## ZnWO$_{3}$F$_{2}$ [#63], Li-on-Zn substitution
ML-HSE06 hybrid DFT results
remark: further charges may be stable
(0/−) CTL above the VBM: 0.90 eV

## Cd$_{0.5}$Zn$_{0.5}$S/indium phosphide interface grown on Ge(110)
ML-HSE06 with spin–orbit coupling results
remark: this method failed a lab check
band offset CBM(second layer) − CBM(first layer): 0.05 eV

## melt-quenched amorphous Ga$_{26}$Ge$_{31}$Se$_{43}$ (at.%)
ML-r2SCAN with HSE06's shift results
remark: a learned potential made the glass; this method failed a lab check
predicted E$_{Tauc}$: 0.94 eV

## C$_{12}$H$_{21}$ClN$_{2}$O [#2]
ML-r2SCAN+rVV10 results
E$_{form}$: -0.23 eV per atom

## indium phosphide/In$_{0.3125}$Al$_{0.6875}$As$_{0.9375}$P$_{0.0625}$ interface grown on GaAs(110)
ML-HSE06 with spin–orbit coupling results
remark: this method failed a lab check
band offset CBM(second layer) − CBM(first layer): 0.27 eV

## cadmium diphosphide (100)/orthorhombic perovskite barium titanate (010) junction
ML-r2SCAN+rVV10 with HSE06 band edges results
band offset VBM(film) − VBM(substrate): 2.58 eV

## La$_{5}$Te$_{5}$S [#12]
ML-r2SCAN+rVV10 results
predicted VBM–CBM gap: 0.00 eV

## (001) Cd$_{2}$O surface [#74]
ML-r2SCAN meta-GGA results
surface energy σ: 0.49 J/m²

## BaRh2Sb2 [Pnma], Sb migration by the interstitial mechanism, path: the easiest
ML-r2SCAN on a learned potential's paths results
migration barrier E$_{m}$: 0.48 eV

## Hf$_{2}$MgZr$_{3}$TiMn$_{4}$ [#12]
ML-r2SCAN meta-GGA results
E$_{form}$: -0.03 eV per atom

## Sc5Sn3 on AlSb(001)
ML-r2SCAN meta-GGA results
interfacial energy: 0.06 J/m²

## Li9Mn2Fe6Te3Pt20 [Cmc21]
ML-r2SCAN+rVV10 results
predicted VBM–CBM gap: 0.00 eV

## Ca$_{3}$Pt$_{6}$SiGa$_{2}$ [#166]
ML-r2SCAN meta-GGA results
elastic shear modulus: 62 GPa

## chromium(110)/Al$_{2}$SiO$_{5}$(101)
ML-r2SCAN+rVV10 with HSE06 band edges results
φ$_{Bn}$: 2.60 eV

## tellurium monoxide [#154]
ML-r2SCAN meta-GGA results
r2SCAN high-frequency relative permittivity: 8.2

## GeAs$_{2}$Se$_{4}$ [#166], Ga-on-As substitution
an ML model of the study of a defect (r2SCAN+rVV10, against HSE06's band edges) results
remark: further charges may be stable
defect formation energy E$_{f}$ (E$_{F}$ at midgap, most favorable chemical potentials): 0.16 eV

## In$_{4}$C$_{4}$PH$_{12}$ClF$_{12}$ [#8]
ML-r2SCAN and HSE06 results
optical dielectric constant: 2.77

## HgHf(AsO$_{4}$)$_{2}$ [#12]
ML-r2SCAN+rVV10 results
B$_{0}$: 46.0 GPa

## amorphous SiO2/HfO2 with an oxide layer of 75% Cs and 25% Ga
ML-r2SCAN meta-GGA results
remark: a learned potential made the glass; this method failed a lab check; the HfO2 is largely crystalline
V$_{th}$ shift: -1.750 V

## sodium peroxide [#189], S-on-O substitution
ML-r2SCAN with HSE06 band edges results
remark: further charges may be stable
(+/0) CTL above the VBM: 0.84 eV

## CaSc$_{2}$Ti$_{6}$C$_{4}$O$_{8}$ [#15]
ML-r2SCAN meta-GGA results
predicted VBM–CBM gap: 0.00 eV

## ordered Rb$_{0.8}$Cs$_{0.2}$Br [#156]
ML-HSE06 hybrid DFT results
predicted VBM–CBM gap: 5.24 eV

## Na$_{2}$PbHfS$_{4}$ [#10]
ML-r2SCAN meta-GGA results
electron effective mass: 0.65 m_e

## Pt$_{3}$Nb on an amorphous hafnium oxide substrate
ML-r2SCAN meta-GGA results
remark: a learned potential made the glass; this method failed a lab check
EWF: 4.59 eV